monoclinic Bi2InTaO7 in No. 6 | ML-r2SCAN (remark: without LO-TO splitting) | top zone-centre optical mode 810 cm-1
monoclinic TlYF4 in No. 12 | ML-r2SCAN+rVV10 | average electron effective mass 0.77 mₑ
K0.5Na0.5Nb0.75Sb0.25O3/KTaxNb1−xO3 (x = 0.25) interface, strained to La0.5Bi0.5Ga0.75Sc0.25O3 (001) | an ML model of a dielectric-dependent hybrid+SOC (remark: this method failed a lab check) | conduction band discontinuity ΔE_c (positive if higher in KTa0.25Nb0.75O3) -0.20 eV
In0.1875Al0.8125As0.75P0.25/AlP on In0.125Ga0.875As(001) | ML-HSE06+SOC (remark: this method failed a lab check) | conduction band discontinuity ΔE_c (positive if higher in AlP) -0.46 eV
triclinic MnPt7Zn4 in No. 2 | ML-r2SCAN | plasma frequency 3.51 eV
orthorhombic V2NiRh3(131) surface in No. 65 | ML-r2SCAN | DFT-r2SCAN adsorption energy of atomic hydrogen -0.86 eV
hexagonal YbIn2 in No. 194 | ML-r2SCAN | bulk resistivity at room temperature 19.1 μΩ·cm
aluminum zinc oxynitride glass (Al0.66Zn0.34O0.871N0.306) | ML-r2SCAN (remark: a learned potential made the glass) | DC dielectric constant 10.1
tetragonal hafnium dihydride (112) deposited on hexagonal YGa2(0001) | ML-r2SCAN+rVV10 (remark: this method failed a lab check) | interfacial work of separation 2.57 J/m^2
amorphous SiO2/HfO2 with an oxide layer of 50% Ge and 50% Tl | ML-r2SCAN (remark: a learned potential made the glass; this method failed a lab check; the HfO2 is largely crystalline) | ΔVt -0.807 V
1T-TaS2–palladium diselenide monolayer interface | ML-r2SCAN+rVV10 | work of adhesion W_adh for rigid separation 0.29 J/m^2
tetragonal CsK2CrO4 in No. 121 | ML-r2SCAN (remark: without LO-TO splitting) | top zone-centre optical mode 800 cm-1